Machine-learning estimates, not calculations

alpha-Al2O3 [R-3c], 1NN complex of Ag substituting for Al with one Co atom in an interstitial position | ML-estimated HSE06 (remark: shallow levels aren't counted) | E(-2/-3) − E_VBM 7.77 eV
wurtzite ZnO [P63mc], Ag atom occupying a Zn site paired with Te on the O site | estimated HSE06 | energy gain upon Ag_Zn(0) + Te_O(0) → Ag_Zn–Te_O(0) 0.77 eV
4H-silicon carbide, complex formed by C-site Pd and an interstitial vanadium atom | ML-predicted HSE06 (remark: shallow levels aren't counted) | transition level above valence band (+2/+1) 1.05 eV
h-BN [P63/mmc], B_N-Li_i pair | ML-predicted HSE06 (remark: shallow levels aren't counted) | E(+1/0) − E_VBM 1.84 eV
silicon, Zn_Si-Cl_i pair | estimated HSE06 (remark: shallow levels aren't counted) | energy of the +1/0 transition above the valence band top 0.2 eV
wurtzite GaN, complex of a hafnium atom occupying a gallium site and an extra, interstitial nitrogen atom | ML-HSE06 | binding energy for Hf_Ga(+1) + N_i(-1) → Hf_Ga–N_i(0) 1.47 eV
HfZrO4 [Pc], Co interstitial and Sc substituting for Hf side by side, an ordered alloy | ML-HSE06 (remark: shallow levels aren't counted) | +2/+1 transition level relative to the CBM (downward) 3.86 eV
zinc-blende ZnTe, Mg on the Zn site next to Y on the Zn site | surrogate HSE06 | binding energy in the neutral charge state 0.07 eV
bixbyite In2O3, interstitial Li atom paired with an extra Be atom between lattice sites at nearest-neighbour distance | surrogate HSE06 | complex binding energy for total charge +3 -0.56 eV
rutile TiO2, nearest-neighbor pair of a Li interstitial and Y replacing a Ti atom | ML-estimated HSE06 | energy gain upon Y_Ti(0) + Li_i(+1) → Y_Ti–Li_i(+1) 0.01 eV
low quartz (SiO2), nearest-neighbour pair of Cu at an interstitial site and substitutional Li on the Si site | estimated HSE06 | binding energy for Li_Si(-3) + Cu_i(+1) → Li_Si–Cu_i(-2) 3.71 eV
zinc-blende GaAs, Na on Ga's site next to a vacancy of As | ML-HSE06 (remark: shallow levels aren't counted) | +1/-1 ionization level above the VBM 0.47 eV
antiferrodistortive SrTiO3, C-on-Ti substitution next to the La-on-Sr substitution | ML-HSE06 | energy released by the reaction C_Ti(0) + La_Sr(+1) → C_Ti–La_Sr(+1) 0.03 eV
bixbyite Sc2O3, Nb-on-Sc substitution immediately neighbouring the Zr-on-Sc substitution | ML-predicted HSE06 | fixed-charge binding energy for Nb_Sc(0) + Zr_Sc(+1) → Nb_Sc–Zr_Sc(+1) 0.17 eV
monoclinic ZrO2, Ga_O substitutional defect and a single In atom replacing Zr on neighbouring sites | ML-estimated HSE06 | neutral-state association energy 3.23 eV
Ga2O3 [C2/m], +4 state of interstitial Pd, β-phase | ML-estimated r2SCAN | migration barrier 1.44 eV